compound; space group; functional; effective mass of electrons [m₀]
C13H9F2N5; P-1, no. 2; ML-r2SCAN+rVV10; 7.0
Al1 In1 Te4 Zn1; P-1, no. 2; ML-r2SCAN; 0.39
Bi3 Cr4 La1 O12; Pm, no. 6; ML-r2SCAN+U; 1.05
Bi1 K4 La3 O8; R-3m, no. 166; ML-r2SCAN; 1.41
Cd2 O9 P2 Ti1; Cc, no. 9; ML-r2SCAN; 5.3
Al1 Nb1 O6 Pt1; P4_2nm, no. 102; ML-r2SCAN; 0.75
Cl8 Hg2 Pb1; I422, no. 97; ML-r2SCAN+rVV10; 0.70
O8 Sc2 Ti1 Zr1; P3, no. 143; ML-r2SCAN+U; 5.2
As4 Cd1 Ga4 S1; R3m, no. 160; ML-HSE06 with spin-orbit coupling where it matters, over all directions; 0.076
Ba1 Cs2 Se3 Ta1 Te1; R3, no. 146; ML-r2SCAN+rVV10; 1.66
Ac1 La1 O8 P2; I-4m2, no. 119; ML-r2SCAN; 9.3
Si3O5; Cmc21; ML-r2SCAN+U; 1.26
P2 S8 Sr1 Th1; P4_2/mbc, no. 135; ML-r2SCAN+rVV10, without spin-orbit coupling, over all directions; 2.24
Ce1 Na2 O12 W3; R3, no. 146; ML-r2SCAN; 29
Ca1 Cr2 S8 V2; Imm2, no. 44; ML-r2SCAN; 4.0
Na3Np3HfS8; R-3m; ML-r2SCAN+rVV10; 0.46
Fe2 Mg1 O9 Sb2; P-1, no. 2; ML-r2SCAN+U; 2.74
La3 O24 Ta4 Tl3 W2; I-4, no. 82; ML-r2SCAN+rVV10; 1.59
Mn2 O5 Sn2; Pc, no. 7; ML-r2SCAN+U; 0.70
C4H9NO2S; P-1, no. 2; ML-r2SCAN+rVV10; 3.6
KBiO3 (potassium bismuthate); Ibca, no. 73; ML-r2SCAN; 0.45
I4 Nb2 Se3 Te1; Cm, no. 8; ML-r2SCAN+rVV10; 1.24
Ag2CdGeSe4; I-4; ML-HSE06 with spin-orbit coupling where it matters, over all directions; 0.101
As1 Ir1 S1; P2_1/c, no. 14; ML-r2SCAN; 0.67